Properties predicted by machine learning for known or invented materials (not simulated directly).

With ML-DFT (PBEsol), we obtain for the (11-22) facet of Li3Ni2Zn13 (space group P-6m2, hexagonal) a surface energy per unit area of 1.1 J/m2.

With ML-r2SCAN+rVV10, we obtain for a-Ta2O5-ZrO2-SiO2-TiO2 (17.9 mol% ZrO2, 11.4 mol% SiO2 and 8.1 mol% TiO2, balance Ta2O5) (remark: a learned potential made the glass) a Young's modulus (Y) of 93 GPa.

With ML-r2SCAN meta-GGA, we obtain for Tl6SeO12 (space group R-3, rhombohedral) (remark: without LO-TO splitting) a highest-frequency Γ mode without LO–TO splitting of 680 cm^-1.

Calculations on the RuSe2 (100) (Pa-3)/Pr2O2Te (103) (I4/mmm) interface with ML-r2SCAN+rVV10 (remark: this method failed a lab check) yield an interfacial work of separation of 1.0 J/m2.

With ML-HSE06 + spin-orbit coupling, we obtain for a ZnO/Al0.375Ga0.625N heterostructure, strained to ZnO (0001) (remark: this method failed a lab check) a band offset VBM(ZnO) − VBM(Al0.375Ga0.625N) of 0.2 eV.

With ML-r2SCAN meta-GGA, we obtain for ZrW2B6 (space group P6/mmm, hexagonal) a B0 of 304 GPa.

Calculations on CH3KO4S (space group P21/c, monoclinic) (calculated at 300 K) with ML-r2SCAN meta-GGA yield an isotopically pure lattice thermal conductivity of 0.9 W/(m·K).

Calculations on SrSnSi3O9 (space group P-6c2, hexagonal) with ML-r2SCAN meta-GGA yield a static k value of 7.

Calculations on ML WS2/In (101) with ML-r2SCAN+rVV10 with HSE06 band edges (remark: this method failed a lab check) yield a barrier height ΦBn of 0.3 eV.

With ML-r2SCAN+rVV10, we obtain for K4Be2SiGeS8 (space group Fddd, orthorhombic) a hole eff. mass of 2.2 m_e.

Calculations on TiN (100) (Fm-3m)/Ba2OTe (001) (P4/nmm) with ML-r2SCAN+rVV10 with HSE06 band edges (remark: this method failed a lab check) yield a barrier height ΦBn of 0.3 eV.

Calculations on a holmium dopant on a calcium site (HoCa) in calcia (space group Fm-3m, cubic) with ML-r2SCAN with HSE06 band edges (remark: further charges may be stable; 4f levels left out) yield a transition level ε(+/0) measured from the VBM of 5.3 eV.

Calculations on the (0001) surface of YZnPO (space group R-3m) with ML-r2SCAN+rVV10 yield a VBM depth below vacuum of 4.5 eV.

Calculations on amorphous SiO2 with a MoIr metal gate with ML-r2SCAN meta-GGA (remark: a learned potential made the glass; this method failed a lab check) yield an effective gate work function φm,eff of 4.4 eV.

With ML-r2SCAN+U, we obtain for Ag8RuO6 (space group Pnn2) an electron effective mass m* of 1.2 m_e.

With ML-r2SCAN+rVV10, we obtain for Ca3GaAs3 (space group P21) (remark: without LO-TO splitting) a highest-frequency Γ mode without LO–TO splitting of 265 cm^-1.

With ML-r2SCAN meta-GGA, we obtain for Fe5Ir3 (space group Cmmm) a plasma frequency of 4.5 eV.

With ML-r2SCAN, quasi-harmonic to first order, we obtain for PbSn2Br6 (space group Pa-3, cubic) an αV/3 at 300 K (r2SCAN) of 29 ppm/K.

Calculations on CsRb2Y2ScTe6 (space group P-1) (at 300 K) with ML-r2SCAN+rVV10 yield an isotopically pure lattice thermal conductivity of 1.1 W/(m·K).

With ML-HSE06 hybrid DFT, we obtain for the (1 0 -1) facet of Sc3IrO6 (space group P21/c, monoclinic) (from the bulk band edges) a VBM depth below vacuum of 5.4 eV.

With ML-r2SCAN meta-GGA, we obtain for the (0 1 0) facet of Ag2B2Se3S (space group C2, monoclinic) (from the bulk band edges) a VBM depth below vacuum of 5.5 eV.

Calculations on Ba3MnNbGa3Pd2 (space group I4/m, tetragonal) with ML-r2SCAN meta-GGA yield a rigidity modulus of 17 GPa.

Calculations on Cr3Ta on amorphous ZrO2 with 2 O/nm² between them with ML-r2SCAN meta-GGA (remark: a learned potential made the glass) yield an unrelaxed interfacial separation energy per unit area of 3.5 J/m2.

Calculations on amorphous HfO2 with a crystalline W3ZrC4 metal gate, interfacial oxygen 7 nm⁻² with ML-r2SCAN meta-GGA (remark: a learned potential made the glass) yield an unrelaxed interfacial separation energy per unit area of 2.6 J/m2.